Estimated by a model fitted to DFT

crystal & functional & remark & interfacial work of separation [J m-2] \\
\hline
R3̄c AlF₃(011̄2)/C2/m MgV₂O₆(001) interface & ML-predicted r²SCAN+rVV10 & - & 0.62 \\
Im3̄m Fe(110)/P2₁/c Co₂Al₉(011) interface & ML-predicted r²SCAN+rVV10 & - & 3.89 \\
F4̄3m ZnSe(110)/R3̄m NaLuS₂(101̄4) interface & ML-predicted r²SCAN+rVV10 & - & 0.54 \\
Ir(001) on YVO4(110) (zircon structure) & ML-predicted r²SCAN+rVV10 & this method failed a lab check: a work of adhesion's change between two substrates & 1.31 \\
Rh(111) on TiSi-ended Ti5Si3(10−11) (Mn5Si3 structure) & ML-predicted r²SCAN+rVV10 & this method has passed no lab check, and failed one on pairs that react & 5.11 \\
Ir(001) on RuO2(101) (rutile structure) & ML-predicted r²SCAN+rVV10 & this method has passed no lab check, and failed one on pairs that react & 3.1 \\
Fm3̄m K₂S(110)/Ima2 Ca₂Al₂O₅(010) interface & ML-predicted r²SCAN+rVV10 & - & 1.16 \\
Pm-3m FeNi3(110) on R3m BaTiO3(11-20) & ML-predicted r²SCAN+rVV10 & this method failed a lab check: work of separation & 1.55 \\
P6₃/mmc Nb₄AlC₃(0001)/I4/mcm Pt₃Ge(101) interface & ML-predicted r²SCAN+rVV10 & - & 4.86 \\
R3̄ MgPdF₆(011̄2)/Immm LiC(011) interface & ML-predicted r²SCAN+rVV10 & - & 0.84 \\
R3̄m KPrTe₂(0001)/Cmcm TlI(010) interface & ML-predicted r²SCAN+rVV10 & - & 0.3 \\
I4/mcm Cr₅B₃(112)/Pnma TiB(101) interface & ML-predicted r²SCAN+rVV10 & - & 6.06 \\